AgBe2(BO3)F2 (C2), Ag migration by the vacancy mechanism, charge: 1, path: the easiest by ML-HSE06 on a learned potential's paths -> diffusion energy barrier 0.52 eV
amorphous As-Te-Ga (35 at.% Te and 27 at.% Ga, balance As) by ML-r²SCAN+rVV10 (remark: a learned potential made the glass) -> mass density 5.21 g/cm3